# Surrogate-model predictions for possibly hypothetical materials

Calculations on Sr3Al5Bi5B6O21 (P3) with ML-r²SCAN+U and HSE06 yield a largest thickness-shear coupling k² of 1.7 %.
Calculations on Cu2MgSiS4 (I-42m) with ML-r²SCAN+rVV10 and r²SCAN yield a largest thickness-shear coupling k² of 2.2 %.
Calculations on CsGaOSe (P63mc) with ML-r²SCAN yield a largest thickness-shear coupling k² of 1.4 %.
Calculations on In2Ga2Mo3O12 (Pc) with ML-r²SCAN yield a largest thickness-shear coupling k² of 1.5 %.